ML estimates for possibly hypothetical materials.

| crystal | space group | system | functional | result |
|---|---|---|---|---|
| BaYMn2O5(113) surface | P4/mmm | - | ML-RPBE | RPBE adsorption energy of H -0.55 eV |
| FeSbO4 | R3 | at 300 K | ML-r²SCAN | lattice contribution to thermal conductivity in the isotopically pure limit 14.6 W/(m·K) |
| Ba2AlS4 | P21/m | (001) surface | ML-r2SCAN+rVV10 | electron work function 3.54 eV |
| orthorhombic Fe<sub>2</sub>SrC<sub>6</sub> | Immm | - | ML-r²SCAN | shear modulus 73 GPa |
| orthorhombic Ca<sub>3</sub>Ge<sub>4</sub>PPt<sub>4</sub> | Imm2 | - | ML-r²SCAN | predicted bandgap energy 0.00 eV |
| orthorhombic Ni<sub>2</sub>RuFeTa<sub>2</sub>C<sub>4</sub> | Pmm2 | - | ML-r²SCAN | electrical resistivity at 300 K 56 uOhm cm |
| monoclinic Sn<sub>4</sub>Ni<sub>17</sub>Y<sub>6</sub>Si<sub>3</sub> | C2/m | neutral V<sub>Ni</sub>, Ni-rich growth conditions | ML-r²SCAN | formation energy 0.48 eV |
| monolayer PbI2 on Co(10-10) | - | - | ML-r2SCAN+rVV10 | unrelaxed work of separation W<sub>sep</sub> 0.58 J/m2 |